Output of a DFT surrogate

With ML-r2SCAN+rVV10, we obtain for Y2O3(110) [Ia-3] on a Sr3V2O8(01-12) [R-3m] substrate, fit 2 (remark: this method failed a lab check) a work of separation per unit area of 1.35 J/m^2.
With ML-r2SCAN+rVV10, we obtain for ZrS2(0001) [P-3m1] on an As2Se3(010) [P2_1/c] substrate (remark: this method failed a lab check) a work of separation per unit area of 0.24 J/m^2.
With ML-r2SCAN+rVV10, we obtain for Si3N4(11-20) [P6_3/m] on an YNiSb(110) [F-43m] substrate (remark: this method failed a lab check) a work of separation per unit area of 2.41 J/m^2.
Calculations on RbNdS2(0001) [R-3m] on a SnO2(110) [P4_2/mnm] substrate with ML-r2SCAN+rVV10 (remark: this method failed a lab check) yield a work of separation per unit area of 0.49 J/m^2.
With ML-r2SCAN+rVV10, we obtain for Ni(100) [Fm-3m] on a CdCN2(01-12) [R-3m] substrate (remark: this method failed a lab check) a work of separation per unit area of 1.52 J/m^2.
With ML-r2SCAN+rVV10, we obtain for R-3c AlF3(10-14) on R-3m SrNiF6(10-10) (remark: this method failed a lab check) a work of separation per unit area of 0.82 J/m^2.
With ML-r2SCAN+rVV10, we obtain for ScRh3(111) [Pm-3m] on a BAs(110) [F-43m] substrate, fit 3 (remark: this method failed a lab check) a work of separation per unit area of 3.05 J/m^2.
With ML-r2SCAN+rVV10, we obtain for NdScO3(001) [Pnma] on a NbSe2(0001) [P6_3/mmc] substrate (remark: this method failed a lab check) a work of separation per unit area of 0.52 J/m^2.
Calculations on CuPN2(100) [I-42d] on a Pd13Te3(111) [Fd-3m] substrate with ML-r2SCAN+rVV10 (remark: this method failed a lab check) yield a work of separation per unit area of 2.48 J/m^2.
Calculations on AgInTe2(001) [I-42d] on an YB6(110) [Pm-3m] substrate, fit 3 with ML-r2SCAN+rVV10 (remark: this method failed a lab check) yield a work of separation per unit area of 1.31 J/m^2.
Calculations on YCuO2(10-10) [P6_3/mmc] on a Si(111) [Fd-3m] substrate with ML-r2SCAN+rVV10 (remark: this method failed a lab check) yield a work of separation per unit area of 1.75 J/m^2.
Calculations on I4/mmm KAgO(110) on Pnma GdAlO3(110) with ML-r2SCAN+rVV10 (remark: this method failed a lab check) yield a work of separation per unit area of 0.98 J/m^2.
With ML-r2SCAN+rVV10, we obtain for GaAs(111)B [F-43m] on an IrGe(001) [Pnma] substrate, fit 4 (remark: this method failed a lab check) a work of separation per unit area of 1.85 J/m^2.
With ML-r2SCAN+rVV10, we obtain for GaGeTe(0001) [R-3m] on a La2Zr2O7(110) [Fd-3m] substrate (remark: this method failed a lab check) a work of separation per unit area of 0.25 J/m^2.
Calculations on Pm-3m ScPd3(100) on F-43m InAs(110) with ML-r2SCAN+rVV10 (remark: this method failed a lab check) yield a work of separation per unit area of 2.17 J/m^2.
Calculations on TlBiS2(0001) [R-3m] on an AlAs(110) [F-43m] substrate, fit 3 with ML-r2SCAN+rVV10 (remark: this method failed a lab check) yield a work of separation per unit area of 0.26 J/m^2.